{"formula": "KPrCdZnS4", "sg": "P3m1", "case": "potassium vacancy hopping, ion charge: 3, path: the easiest", "xc": "ML-r2SCAN+rVV10 on a learned potential's paths", "migration energy [eV]": 0.84}